# ML estimates for materials that may not exist

MgCo2O4 in Pnma, Cl on O's site, in the growth that favours it most; ML-r²SCAN with HSE06 band edges (remark: further charges may be stable); formation energy (E<sub>F</sub> = E<sub>g</sub>/2): 3.17 eV
Sr2HfO4 in P42/ncm, Cr on Hf's site; an ML model of the study of a defect (r²SCAN, against HSE06's band edges) (remark: further charges may be stable); mid-gap defect formation energy in the most favourable chemical-potential limit: 0.52 eV
MgHgZn2S4 in I-42m, Cl on S's site, in the growth that favours it most; ML-r²SCAN with HSE06 band edges (remark: further charges may be stable); formation energy (E<sub>F</sub> = E<sub>g</sub>/2): 0.48 eV
monoclinic Pb<sub>3</sub>SiO<sub>5</sub> in P2<sub>1</sub>, Si vacancy, under the most favorable growth conditions for the defect; ML-r²SCAN with HSE06 band edges (remark: further charges may be stable); formation energy (E<sub>F</sub> = E<sub>g</sub>/2): 2.83 eV
orthorhombic Al<sub>2</sub>Te<sub>2</sub>Se in Cmc2<sub>1</sub>, Si-on-Al substitution; an ML model of the study of a defect (r²SCAN+rVV10, against HSE06's band edges) (remark: further charges may be stable); mid-gap defect formation energy in the most favourable chemical-potential limit: 1.02 eV
orthorhombic Sc<sub>2</sub>S<sub>3</sub> (scandium(III) sulfide) in Fddd, N-on-S substitution; an ML model of the study of a defect (r²SCAN, against HSE06's band edges) (remark: further charges may be stable); mid-gap defect formation energy in the most favourable chemical-potential limit: 1.65 eV
orthorhombic BaCO<sub>3</sub> (barium carbonate) in Pmmn, Ho-on-Ba substitution, under the most favorable growth conditions for the defect; ML-r²SCAN with HSE06 band edges (remark: further charges may be stable); formation energy (E<sub>F</sub> = E<sub>g</sub>/2): 1.33 eV
B3 calcium oxide, Ga-on-Ca substitution, under the most favorable growth conditions for the defect; ML-r²SCAN with HSE06 band edges (remark: further charges may be stable); formation energy (E<sub>F</sub> = E<sub>g</sub>/2): -0.39 eV
tetragonal Hf<sub>3</sub>GeO<sub>8</sub> in I-42m, Co at an interstitial site; an ML model of the study of a defect (r²SCAN, against HSE06's band edges) (remark: further charges may be stable); mid-gap defect formation energy in the most favourable chemical-potential limit: 3.41 eV
trigonal BaMg<sub>2</sub>P<sub>2</sub> in P-3m1, P self-interstitial, under the most favorable growth conditions for the defect; ML-r²SCAN+rVV10 with HSE06 band edges (remark: further charges may be stable); formation energy (E<sub>F</sub> = E<sub>g</sub>/2): 2.24 eV
tetragonal K<sub>2</sub>RbZn<sub>3</sub>P<sub>3</sub> in P4/nmm, Pm-on-K substitution, under the most favorable growth conditions for the defect; ML-r²SCAN with HSE06 band edges (remark: further charges may be stable); formation energy (E<sub>F</sub> = E<sub>g</sub>/2): 1.56 eV
trigonal Li<sub>6</sub>Ti<sub>4</sub>Te<sub>9</sub> in P-3m1, Te-on-Ti antisite, under the most favorable growth conditions for the defect; ML-r²SCAN+rVV10 with HSE06 band edges (remark: further charges may be stable); formation energy (E<sub>F</sub> = E<sub>g</sub>/2): 1.79 eV
rhombohedral AgBiS<sub>2</sub> (silver bismuth sulfide) in R-3m, S self-interstitial, under the most favorable growth conditions for the defect; ML-r²SCAN with HSE06 band edges (remark: further charges may be stable); formation energy (E<sub>F</sub> = E<sub>g</sub>/2): 1.18 eV
BaMg(CO3)2 in R-3c, Nb on Mg's site, in the growth that favours it most; ML-r²SCAN with HSE06 band edges (remark: further charges may be stable); formation energy (E<sub>F</sub> = E<sub>g</sub>/2): 1.84 eV
cubic Ga<sub>8</sub>As<sub>7</sub>P in F-43m, P-on-As antisite, under the most favorable growth conditions for the defect; ML-r²SCAN with HSE06 band edges (remark: further charges may be stable); formation energy (E<sub>F</sub> = E<sub>g</sub>/2): -0.01 eV
monoclinic SiO<sub>2</sub> (silica) in Cc, Ge-on-O substitution, under the most favorable growth conditions for the defect; ML-r²SCAN with HSE06 band edges (remark: further charges may be stable); formation energy (E<sub>F</sub> = E<sub>g</sub>/2): 3.52 eV
monoclinic Sr<sub>3</sub>GeSi<sub>2</sub>O<sub>9</sub> in P2<sub>1</sub>/c, O vacancy, under the most favorable growth conditions for the defect; ML-r²SCAN with HSE06 band edges (remark: further charges may be stable); formation energy (E<sub>F</sub> = E<sub>g</sub>/2): 1.45 eV
cubic Ca<sub>3</sub>In<sub>2</sub>Zr<sub>3</sub>O<sub>12</sub> in Ia-3d, Ca vacancy, under the most favorable growth conditions for the defect; ML-r²SCAN with HSE06 band edges (remark: further charges may be stable); formation energy (E<sub>F</sub> = E<sub>g</sub>/2): 1.66 eV
cubic Al<sub>8</sub>SbP<sub>7</sub> in F-43m, Si-on-Al substitution; an ML model of the study of a defect (r²SCAN, against HSE06's band edges) (remark: further charges may be stable); mid-gap defect formation energy in the most favourable chemical-potential limit: 0.20 eV
triclinic Na<sub>2</sub>Al<sub>3</sub>Ag<sub>4</sub>B<sub>3</sub>Te<sub>12</sub> in P-1, Al-on-Ag antisite, under the most favorable growth conditions for the defect; ML-r²SCAN with HSE06 band edges (remark: further charges may be stable); formation energy (E<sub>F</sub> = E<sub>g</sub>/2): 2.16 eV
tetragonal BaGe<sub>2</sub>As<sub>2</sub> in P4<sub>2</sub>mc, Ir-on-As substitution, under the most favorable growth conditions for the defect; ML-r²SCAN+rVV10 with HSE06 band edges (remark: further charges may be stable); formation energy (E<sub>F</sub> = E<sub>g</sub>/2): 2.54 eV
Cd3ZnTe4 in I-42m, Ce on Cd's site, in the growth that favours it most; ML-r²SCAN+rVV10 with HSE06 band edges (remark: further charges may be stable); formation energy (E<sub>F</sub> = E<sub>g</sub>/2): 1.30 eV
rhombohedral LaZrTa<sub>2</sub>NbO<sub>11</sub> in R-3m, Pr-on-La substitution, under the most favorable growth conditions for the defect; ML-r²SCAN with HSE06 band edges (remark: further charges may be stable); formation energy (E<sub>F</sub> = E<sub>g</sub>/2): 0.15 eV
triclinic K<sub>3</sub>Na<sub>2</sub>Nb<sub>5</sub>Te<sub>5</sub>O<sub>30</sub> in P1, O self-interstitial, under the most favorable growth conditions for the defect; ML-r²SCAN with HSE06 band edges (remark: further charges may be stable); formation energy (E<sub>F</sub> = E<sub>g</sub>/2): 2.07 eV
CuVO3 in R-3, N on O's site; an ML model of the study of a defect (r²SCAN, against HSE06's band edges) (remark: further charges may be stable); mid-gap defect formation energy in the most favourable chemical-potential limit: 2.61 eV
rhombohedral CdZnTe<sub>2</sub> in R3m, Te vacancy, under the most favorable growth conditions for the defect; ML-r²SCAN+rVV10 with HSE06 band edges (remark: further charges may be stable); formation energy (E<sub>F</sub> = E<sub>g</sub>/2): 1.52 eV
monoclinic ScGa<sub>3</sub>N<sub>4</sub> in Cm, N vacancy, under the most favorable growth conditions for the defect; ML-r²SCAN with HSE06 band edges (remark: further charges may be stable); formation energy (E<sub>F</sub> = E<sub>g</sub>/2): 0.95 eV
rhombohedral Cd<sub>4</sub>ZnS<sub>5</sub> in R3m, Cu-on-Zn substitution, under the most favorable growth conditions for the defect; ML-r²SCAN with HSE06 band edges (remark: further charges may be stable); formation energy (E<sub>F</sub> = E<sub>g</sub>/2): 0.34 eV
rhombohedral MgCd<sub>4</sub>Te<sub>5</sub> in R3m, Nb-on-Te substitution, under the most favorable growth conditions for the defect; ML-r²SCAN+rVV10 with HSE06 band edges (remark: further charges may be stable); formation energy (E<sub>F</sub> = E<sub>g</sub>/2): 3.47 eV
orthorhombic KY<sub>2</sub>CuS<sub>4</sub> in Cmcm, Cu self-interstitial, under the most favorable growth conditions for the defect; ML-r²SCAN+rVV10 with HSE06 band edges (remark: further charges may be stable); formation energy (E<sub>F</sub> = E<sub>g</sub>/2): 0.65 eV
monoclinic Cu<sub>2</sub>GeS<sub>3</sub> (copper germanium sulfide) in Cc, Sn at an interstitial site; an ML model of the study of a defect (r²SCAN, against HSE06's band edges) (remark: further charges may be stable); mid-gap defect formation energy in the most favourable chemical-potential limit: 3.34 eV
triclinic La<sub>3</sub>Mo<sub>4</sub>O<sub>16</sub>F in P-1, F-on-O antisite, under the most favorable growth conditions for the defect; ML-r²SCAN with HSE06 band edges (remark: further charges may be stable); formation energy (E<sub>F</sub> = E<sub>g</sub>/2): -0.05 eV